ML-r²SCAN+U predicts that SeAlCrO4 (Imma, #74) has a frequency of the uppermost LO branch as q → 0 of 777 cm^-1.

ML-r2SCAN gives TiMgSiO5 (P21/c) a frequency of the uppermost LO branch as q → 0 of 1084 cm^-1.

ML-r2SCAN predicts that Zn2SnGeAs4 (I-4) has a frequency of the uppermost LO branch as q → 0 of 268 cm^-1.

ML-r2SCAN gives AgLiSc2O4 (P-6m2, #187) a frequency of the uppermost LO branch as q → 0 of 714 cm^-1.

ML-r²SCAN+rVV10 predicts that AgZnGaTe3 (Cm) has a frequency of the uppermost LO branch as q → 0 of 229 cm^-1.

ML-r²SCAN+rVV10 gives Ca2TeS (R-3m) a frequency of the uppermost LO branch as q → 0 of 300 cm^-1.

ML-r2SCAN gives BaAl4O7 (C2/c, #15) a frequency of the uppermost LO branch as q → 0 of 1004 cm^-1.

ML-r2SCAN predicts that ZnMo2O7 (P21/c, #14) has a frequency of the uppermost LO branch as q → 0 of 1010 cm^-1.

ML-r²SCAN+U gives FeTaO4 (C2/m) a frequency of the uppermost LO branch as q → 0 of 956 cm^-1.

ML-r²SCAN+U gives Mo2SiO4 (Fddd, #70) a frequency of the uppermost LO branch as q → 0 of 936 cm^-1.

ML-r²SCAN+U predicts that Tl2CoGeO4 (Pmn21, #31) has a frequency of the uppermost LO branch as q → 0 of 816 cm^-1.

ML-r²SCAN+rVV10 gives ThTi3S8 (R-3m) a frequency of the uppermost LO branch as q → 0 of 375 cm^-1.

ML-r²SCAN+rVV10 gives Na4LuSc3Cd4Te12 (P1, #1) a frequency of the uppermost LO branch as q → 0 of 242 cm^-1.

ML-r²SCAN+rVV10 gives HgCd4Se5 (R3m) a frequency of the uppermost LO branch as q → 0 of 206 cm^-1.

ML-r²SCAN+U predicts that LuPaNiSnO7 (R-3, #148) has a frequency of the uppermost LO branch as q → 0 of 700 cm^-1.

ML-r2SCAN predicts that KAs4Se3S3N3 (P1, #1) has a frequency of the uppermost LO branch as q → 0 of 1136 cm^-1.

ML-r²SCAN+rVV10 gives Mg2Cd3SeS4 (I-4m2) a frequency of the uppermost LO branch as q → 0 of 380 cm^-1.

ML-r²SCAN+rVV10 predicts that Fr2Te3 (Cmc21, #36) has a frequency of the uppermost LO branch as q → 0 of 171 cm^-1.

ML-r2SCAN predicts that CuTh2Nb3O12 (C2/c, #15) has a frequency of the uppermost LO branch as q → 0 of 852 cm^-1.

ML-r2SCAN predicts that SrCu(SeO3)2 (C2/c, #15) has a frequency of the uppermost LO branch as q → 0 of 847 cm^-1.

ML-r²SCAN+rVV10 gives Sr2CaTe3 (P-3m1, #164) a frequency of the uppermost LO branch as q → 0 of 207 cm^-1.

ML-r2SCAN gives Zn28Cd2GeTe21S11 (P-1, #2) a frequency of the uppermost LO branch as q → 0 of 318 cm^-1.

ML-r2SCAN predicts that NaSr3LiFe2Se2O5 (P-1, #2) has a frequency of the uppermost LO branch as q → 0 of 720 cm^-1.

ML-r²SCAN+rVV10 gives RbPrS2 (R-3m, #166) a frequency of the uppermost LO branch as q → 0 of 285 cm^-1.

ML-r2SCAN predicts that Cs2Al2Si3O10 (Fdd2) has a frequency of the uppermost LO branch as q → 0 of 1135 cm^-1.

ML-r²SCAN+U predicts that CaMn2F6 (Cc) has a frequency of the uppermost LO branch as q → 0 of 497 cm^-1.

ML-r²SCAN+rVV10 predicts that AgSe2O5 (C2/c, #15) has a frequency of the uppermost LO branch as q → 0 of 842 cm^-1.

ML-r²SCAN+rVV10 gives FrPrS2 (R-3m, #166) a frequency of the uppermost LO branch as q → 0 of 281 cm^-1.

ML-r²SCAN+rVV10 predicts that CsHoCdS3 (Cmcm) has a frequency of the uppermost LO branch as q → 0 of 321 cm^-1.

ML-r²SCAN+rVV10 predicts that KCdI3 (Pna21, #33) has a frequency of the uppermost LO branch as q → 0 of 163 cm^-1.

ML-r2SCAN gives BaSrV2O7 (Pnma, #62) a frequency of the uppermost LO branch as q → 0 of 982 cm^-1.

ML-r2SCAN predicts that ZrTi3P4O18 (C2/c, #15) has a frequency of the uppermost LO branch as q → 0 of 1245 cm^-1.